Approximate values from a learned model for real and hypothetical materials.

ML-r2SCAN+rVV10 with HSE06 band edges gives R-3m TlSbTe2(0001) on F-43m GaAs(110), fit 2 a valence offset (film less substrate) of 0.74 eV. ML-r2SCAN+rVV10 with HSE06 band edges gives rhombohedral Al6Ge5(10-11) on zircon-type HfSiO4(101) a valence offset (film less substrate) of 4.65 eV. ML-r2SCAN+rVV10 with HSE06 band edges predicts that monoclinic BiVO4(110) on hexagonal BaAgSb(0001) has a valence offset (film less substrate) of -3.34 eV. ML-r2SCAN+rVV10 with HSE06 band edges gives trigonal HfS2(0001) on tetragonal Ba2ZrO4(001) a valence offset (film less substrate) of -0.79 eV.